Formula	Symmetry	System	Functional	Filled surface states above valence top [eV]
Ca2TeF2	I4/mmm	(001) slab	ML-r2SCAN+rVV10	0.41
KH5P2O8	P21/c	(001) slab	ML-DFT-r2SCAN	0.24
RbH4PO8S	P21	(10-1) slab	ML-r2SCAN+rVV10	0.30
Cr5TlS8	C2/m	(91-1) slab	ML-DFT-r2SCAN	0.20
Ga2BeF6	C2/c	(010) slab	ML-r2SCAN+U	0.30
ordered Mg0.75Cd0.25O	Pmn21	(110) slab	ML-DFT-r2SCAN	0.34
CsPu(PO4)2	P-3	(11-20) surface	ML-r2SCAN+U	0.32
AlAuMg2Se4	I-42m	(110) slab	ML-r2SCAN+rVV10	0.19
Al2CdTe4	I-4	(150) slab	ML-DFT-r2SCAN	0.42
InBi3S6	Cmc21	(010) slab	ML-r2SCAN+rVV10	0.20
Ba2RbGeO4F	Cm	(010) slab	ML-DFT-r2SCAN	0.28
CrLa3TeO6Se3	P63/m	(10-10) slab	ML-DFT-r2SCAN	0.31
Mo2MgO4	Pnma	(101) slab	ML-r2SCAN+U	0.44
Ba2SiTe4	P21/m	(001) surface	ML-r2SCAN+rVV10	0.12
NiZnMgF6	P-31c	(10-10) slab	ML-r2SCAN+U	0.50
Bi2Te3	R-3m	(11-26) slab	ML-r2SCAN+rVV10	0.13
Ni2CuSeO6	P1	(12-1) slab	ML-r2SCAN+U	0.22
SmKP4O12	C2/c	(110) slab	ML-DFT-r2SCAN	0.48
NaCaZn2H2V3O12	C2/c	(010) slab	ML-r2SCAN+U	0.23
CoSbSe	P213	(210) slab	ML-DFT-r2SCAN	0.22
VZrO4	P2/c	(010) slab	ML-r2SCAN+U	0.22
CaMn2Ge4B2O14	I-42m	(101) slab	ML-DFT-r2SCAN	0.38
Mg2SnSiN4	Pmn21	(010) surface	ML-DFT-r2SCAN	0.20
Nb2Rb3Br9	P63/mmc	(10-11) slab	ML-r2SCAN+rVV10	0.21